Estimated by a model fitted to DFT

4H-SiC in P63mc, P on Si's site next to interstitial K | ML-predicted HSE06 | Eb for neutral pair from neutral constituents (energy cost of separating the pair): 0.26 eV
corundum Al₂O₃ in R3̄c, zinc hopping between interstitial positions, net charge 0 | ML-estimated r2SCAN | migration barrier: 1.45 eV
zinc blende AlAs, Na(Al)–Naᵢ | surrogate HSE06 | Eb for neutral pair from neutral constituents (energy cost of separating the pair): 2.39 eV
cubic diamond (C), Ag(C)–B(C) | estimated HSE06 (remark: shallow levels aren't counted) | transition level ε(0/-) measured down from the CBM: 3.04 eV
wurtzite BeO, B(Be)–Mg(Be) | ML-predicted HSE06 (remark: shallow levels aren't counted) | transition level ε(3-/4-) measured from the VBM: 8.97 eV
α-quartz SiO₂ in P3₂21, S(O)–Zn(Si) | ML-predicted HSE06 | Eb for EF at midgap (energy cost of separating the pair): 1.22 eV
bixbyite In₂O₃, V(O)–Fᵢ | estimated HSE06 | Eb for V(O)•• + Fᵢ′ → (V(O)–Fᵢ)• (energy cost of separating the pair): 1.51 eV
rutile GeO₂, La(Ge)–Oᵢ | estimated HSE06 (remark: shallow levels aren't counted) | transition level ε(+/0) measured down from the CBM: 2.95 eV
hexagonal BN, K(B)–Y(B) | estimated HSE06 (remark: shallow levels aren't counted) | transition level ε(2+/+) measured from the VBM: 0.66 eV
β-Ga₂O₃ in C2/m, vacancy-assisted diffusion of substitutional phosphorus on oxygen sites, singly negative | ML-predicted HSE06 | migration barrier: 3.89 eV
monoclinic ZrO₂, Te(O)–Oᵢ | ML-estimated HSE06 | Eb for neutral pair from neutral constituents (energy cost of separating the pair): 1.55 eV
cubic BAs in F4̄3m, La(B)–O(As) | surrogate HSE06 | Eb for EF at the CBM (energy cost of separating the pair): 2.14 eV